Surrogate-model predictions

- SrPd2(111)/PtCoO2(0001) stack: estimated r2SCAN+rVV10 work of separation 3.56 J/m2
- Fe(110)/Si(111) stack: estimated r2SCAN+rVV10 (remark: this method failed a lab check: work of separation) work of separation 3.29 J/m2